Output of a DFT surrogate for real and hypothetical materials (not calculations)

Calculations on tetragonal MnGaTaO₆ [P4₂nm, No. 102] with ML-r2SCAN+U yield a hole mass of 1.95 mₑ.
With ML-r2SCAN+rVV10, we obtain for triclinic C₈H₁₄Cl₄KN₄S₂ [P1̄, No. 2] a hole mass of 10.9 mₑ.
Calculations on monoclinic Cs₂(O₂)Cl [C2/m, No. 12] with ML-r2SCAN+rVV10 yield a hole mass of 8.9 mₑ.
With ML-r2SCAN, we obtain for cubic Sr₂NpGeO₆ [Fm3̄m, No. 225] a hole mass of 6.4 mₑ.
With ML-r2SCAN+rVV10, we obtain for hexagonal Sc₃Ag₃HfSe₈ [P6̄, No. 174] a hole mass of 0.57 mₑ.
With ML-r2SCAN+rVV10, we obtain for triclinic Na₂CuPuCl₈ [P1̄, No. 2] a hole mass of 7.5 mₑ.
With ML-r2SCAN, we obtain for Na4CsF5 [I4/m] a hole mass of 5.3 mₑ.
Calculations on monoclinic Tl₂Ac₂SnSe₆ [C2, No. 5] with ML-r2SCAN yield a hole mass of 0.65 mₑ.
With ML-r2SCAN, we obtain for KInS2 [I4/m] a hole mass of 1.58 mₑ.
Calculations on Li4MnCr3O8 [C2/m] with ML-r2SCAN+U yield a hole mass of 6.0 mₑ.
With ML-r2SCAN+U+rVV10, we obtain for Sr3VBr8 [R-3m] a hole mass of 12.5 mₑ.
With ML-r2SCAN+rVV10, we obtain for CsLiBeTe2 [I-4m2] a hole mass of 0.76 mₑ.
With ML-r2SCAN+rVV10, we obtain for orthorhombic PtPTe [Pbcn, No. 60] a hole mass of 0.87 mₑ.
With ML-r2SCAN, we obtain for KTlAgF6 [C2] a hole mass of 23.2 mₑ.
With ML-r2SCAN, we obtain for monoclinic Sr₂GeF₈ [C2/m, No. 12] a hole mass of 7.3 mₑ.
With ML-r2SCAN+rVV10, we obtain for orthorhombic Ag₂SBr₂I₄ [Fmmm, No. 69] a hole mass of 0.78 mₑ.
Calculations on orthorhombic PtTi₁₅O₃₂ [Fmmm, No. 69] with ML-r2SCAN yield a hole mass of 2.82 mₑ.
With ML-r2SCAN+rVV10, we obtain for monoclinic Y₁₀Br₁₄ClN₃O₂ [Cc, No. 9] a hole mass of 12.7 mₑ.
Calculations on LuTaV2O6 [R3] with ML-r2SCAN+U yield a hole mass of 13.3 mₑ.
With ML-r2SCAN+rVV10, we obtain for tetragonal Mg₄Tl₆CdSn₃Se₁₄ [I4̄2m, No. 121] a hole mass of 0.66 mₑ.
Calculations on SrZnZr8(PO4)12 [P-1] with ML-r2SCAN yield a hole mass of 22.3 mₑ.
Calculations on Cs2AcBiSe4 [Fmmm] with ML-r2SCAN+rVV10 yield a hole mass of 1.09 mₑ.
Calculations on monoclinic Na₈Bi₂PdO₁₀ [C2/m, No. 12] with ML-r2SCAN yield a hole mass of 13.8 mₑ.
With ML-r2SCAN, we obtain for Rb3Na(TiO3)2 [P-3m1] a hole mass of 3.2 mₑ.